Surrogate-model predictions

Within ML-HSE06, In on Sr's site next to Mo on Sr's site in tetragonal SrTiO3 (space group I4/mcm) (remark: shallow levels aren't counted) is found to have a transition level ε(2+/3+) measured from the VBM of 2.47 eV. Within ML-estimated HSE06, the Al-Mo pair (AlHf–MoHf) in ferroelectric orthorhombic HfO<sub>2</sub> (remark: shallow levels aren't counted) is found to have a transition level ε(1+/2+) measured from the VBM of 0.67 eV. The As-F pair (AsGa–FAs) in zinc blende GaAs was studied in ML-predicted HSE06 (remark: shallow levels aren't counted), where its transition level ε(0/2+) measured from the VBM equals 0.54 eV. The complex formed by a H interstitial and a vanadium interstitial in HfSiO<sub>4</sub> (space group I4<sub>1</sub>/amd) was studied in surrogate HSE06 (remark: shallow levels aren't counted), where its acceptor ionization energy (1-/0) equals 5.62 eV. Within ML-estimated HSE06, the vacancy-N pair (V<sub>O</sub>–N<sub>i</sub>) in m-ZrO<sub>2</sub> (remark: shallow levels aren't counted) is found to have a transition level ε(4+/5+) measured from the VBM of 0.86 eV. Within ML-predicted HSE06, the Ti-Cu pair (Ti<sub>W</sub>–Cu<sub>i</sub>) in 2H-WS<sub>2</sub> (space group P6<sub>3</sub>/mmc) is found to have a pair binding energy for (Ti<sub>W</sub>–Cu<sub>i</sub>)<sup>1-</sup> formed from Ti<sub>W</sub><sup>2-</sup> + Cu<sub>i</sub><sup>1+</sup> (energy cost of separating the pair) of 1.26 eV. F on Si's site next to Si on C's site in 4H-SiC (space group P63mc) was studied in ML-estimated HSE06 (remark: shallow levels aren't counted), where its transition level ε(0/1+) measured from the VBM equals 1.88 eV. Within estimated HSE06, the S-F pair (S<sub>Si</sub>–F<sub>i</sub>) in Si-I is found to have a pair binding energy for E<sub>F</sub> = E<sub>v</sub> + E<sub>g</sub>/2 (energy cost of separating the pair) of 1.53 eV. The La-Y pair (LaTi–YTi) in anatase (TiO<sub>2</sub>) was studied in estimated HSE06 (remark: shallow levels aren't counted), where its transition level ε(0/1+) measured from the VBM equals 0.86 eV. The F-Zr pair (FO–ZrGa) in β-Ga<sub>2</sub>O<sub>3</sub> was studied in estimated HSE06, where its pair binding energy for (F<sub>O</sub>–Zr<sub>Ga</sub>)<sup>2+</sup> formed from F<sub>O</sub><sup>1+</sup> + Zr<sub>Ga</sub><sup>1+</sup> (energy cost of separating the pair) equals -0.62 eV. The Ta-Na pair (Ta<sub>Al</sub>–Na<sub>i</sub>) in alpha-Al<sub>2</sub>O<sub>3</sub> (space group R-3c) was studied in estimated HSE06 (remark: shallow levels aren't counted), where its transition level ε(2-/1-) measured from the VBM equals 7.6 eV. The B-Co pair (B<sub>Zr</sub>–Co<sub>i</sub>) in HfZrO<sub>4</sub> (space group Pc) (an ordered alloy) was studied in estimated HSE06 (remark: shallow levels aren't counted), where its transition level ε(0/1+) measured from the VBM equals 3.12 eV. Within ML-r²SCAN, As migration by the vacancy mechanism in In2O3 (space group Ia-3) (bixbyite, on In's site, paired with a vacancy of In, charge -1) is found to have a migration barrier of 2.58 eV. Within surrogate HSE06, N on S's site next to Zr on Mo's site in 2H-MoS2 (space group P63/mmc) (remark: shallow levels aren't counted) is found to have a transition level ε(2-/1-) measured from the VBM of 0.44 eV. The Ba-Cu pair (BaSn–CuSn) in rutile SnO<sub>2</sub> (space group P4<sub>2</sub>/mnm) was studied in ML-estimated HSE06, where its pair binding energy for (Ba<sub>Sn</sub>–Cu<sub>Sn</sub>)<sup>0</sup> formed from Ba<sub>Sn</sub><sup>0</sup> + Cu<sub>Sn</sub><sup>0</sup> (energy cost of separating the pair) equals 1.82 eV. Within ML-HSE06, Sn on In's site next to interstitial F in CuAu-I ordered InGaAs2 (space group P-4m2) (an ordered alloy) is found to have a pair binding energy for E<sub>F</sub> = E<sub>v</sub> + E<sub>g</sub>/2 (energy cost of separating the pair) of 0.36 eV.